yttrium antimonide (100)/nickel germanide (001) interface by ML-r²SCAN+rVV10 (remark: this method failed a lab check) → work of separation 1.38 J/m²
P4/mmm FeNi(001) on R3m InGaZnO4(11-20) by ML-r²SCAN+rVV10 (remark: this method failed a lab check) → work of separation 2.18 J/m²